Estimates, from a fitted model

# ML-estimated Poisson ratio; ML-estimated bulk modulus K [GPa]; ML-estimated elastic modulus E [GPa]; ML-estimated room-temperature thermal conductivity [W/(m K)]
HN0.7905O0.1395, 0.31 14 18.3 2.4